Crystal; Space group; Method; Remark; Result
YRuPdMn2; I-4m2; ML-r²SCAN; -; E_form -0.3 eV atom⁻¹
ZrFe4Ni; F-43m; ML-r²SCAN; -; plasma frequency 3.2 eV
a-Ge0.18As0.1Sb0.31Te0.33Se0.08; -; ML-r2SCAN+D3; a learned potential made the glass; E_form 0.0 eV atom⁻¹
Si0.03125Ge0.96875–Hg0.375Zn0.625S0.6875Se0.3125 heterointerface on GaSb(001); -; ML-HSE06 with spin–orbit coupling; this method failed a lab check; VBM of Si0.03125Ge0.96875 relative to Hg0.375Zn0.625S0.6875Se0.3125 1.2 eV
Sr6Ca4Sn5Sb10; P-1, #2; ML-r2SCAN+rVV10; -; E_form -0.9 eV atom⁻¹
Na3SnF7; Imma, #74; ML-r²SCAN; -; r2SCAN electronic dielectric constant 1.9
cubic TmMg (100)/cubic FeNi3 (100) interface; -; ML-r2SCAN+rVV10; this method failed a lab check; work of separation 3.9 J/m^2
Ag3In on SiGe(001); -; ML-r2SCAN with HSE06 band edges; this method failed a lab check; n-SBH 0.8 eV